Example 2.3. Zn0.97Mg0.014Al0.0001Fe0.0099Ca0.006CO3 has an ML-estimated refractive index of 1.83.

Worth remembering: NiS0.95Cr0.05O4 has an ML-estimated index of refraction of 1.69.